Estimates, from a fitted model

# ML-estimated lattice constant c [Å]; ML-estimated average volume per atom [Å³/atom]; ML-estimated energy of formation [eV per atom]; ML-estimated linear expansion coefficient [10⁻⁶/K]; ML-estimated melting temperature [kelvins]
CeCuP2 [P4/nmm] | 9.6 18.36 -1.02 13.2 1598
CaCeN2 [R-3m] | 14.3 15.67 -1.57 9.9 2125
I2CCl2 [P-3m1] | 8.4 32.9 0.05 35.1 323
Sc3Al2 [I4/mcm] | 9.1 21.0 -0.48 13.1 1564
Eu2NI [R-3m] | 15.7 26.6 -1.51 18.1 1485
Ge3In2Se3 [R3] | 22.8 25.7 -0.39 10.8 999
SrErGaO4 [P63] | 8.8 13.92 -3.18 9.1 1982
Nb2AuIr [P63/mmc] | 7.2 16.49 -0.39 7.8 1938
LaMg4Al8 [I4/mmm] | 9.3 20.0 -0.20 16.9 1182
Rb0.8Zn0.7Fe0.9SeS [I4/m] | 9.3 24.7 -0.98 18.3 1215
LiCoBP2O11 [P61] | 11.2 12.33 -2.02 14.8 819
LaPPtO [P4/nmm] | 9.3 17.92 -2.17 11.7 1800
Ba2AlTaO6 [I4/m] | 7.2 12.80 -3.41 8.4 2348
Bi2W3O9 [P63/m] | 7.0 14.28 -1.82 8.1 1280
YAg2 [I4/mmm] | 8.6 21.0 -0.29 15.8 1389
Tb3CuSiSe7 [P63] | 5.7 22.9 -1.51 11.2 1457